Estimates for ideal, clean interfaces

Compound & Theory & Work of separation per unit area [J/m2] \\
\hline
silver subfluoride (10$\bar{1}$0)/titanium aluminide (101) junction & ML-predicted r²SCAN+rVV10 & 3.2 \\
holmium monosulfide (100)/YIr$_2$(111) junction & ML-predicted r²SCAN+rVV10 & 2.21 \\